Estimates, from a fitted model

# ML-estimated phonon thermal conductivity [W/(m K)]; ML-estimated ΔH_f [eV/atom]; ML-estimated modulus of compression [GPa]; ML-estimated melting temperature [K]; ML-estimated volume per atom [Å³]
MnSi3NiGe4, 4.5 -0.12 117 930 15.5
CuIn0.64Al0.36Te2, 3.9 -0.39 46.6 1100 29
Cr0.564Sr0.376Co4Sb12.08, 2.4 -0.17 92 1100 22
CuWO3.7S0.3, 1.7 -1.68 76 1100 12.6
InAs0.04Sb0.96, 7.2 -0.16 47.1 810 34
CsSmCdS3, 1.4 -1.67 29.0 1500 29
Al12Rh4Tb3, 4.3 -0.82 120 1700 16.8
Cs6Ba4Cu12Se13, 0.79 -1.00 34.3 1200 27
Cu0.009Tl0.001Bi2S3, 1.0 -0.30 36.8 1000 25
In0.98Ga0.02As, 14 -0.29 58 1200 28
FeP2Te, 11 -0.30 86 1200 17.7
InCu0.64Ag0.36Te2, 2.0 -0.31 39.1 1000 31
Sm3TiN5 (P63/mcm), 4.0 -1.66 153 2100 14.0
Nb0.85Co0.94Ge0.06Sb, 3.8 -0.35 153 1700 17.5
EuGa2Ni2, 4.3 -0.52 75 1200 17.5
GeSiAs2, 7.8 -0.12 39.1 1000 22
La6NbSn3N3, 2.9 -1.19 83 1800 24
Sr3CeZn27In12, 1.3 -0.21 68 980 19.4
Ca5Ga2Sb6, 1.2 -0.85 43.9 1300 29
NaCaAs, 2.1 -1.02 40.9 1500 25
Cu0.01Bi1.92Tl0.08S3, 0.80 -0.31 36.7 1000 25
CaBa2Sb2, 1.0 -1.18 28.5 1500 40
Y4Mn4Sb6Te19, 0.8 -0.63 37.2 1100 30
Zn2GaAgTe4, 2.9 -0.44 44.7 1200 29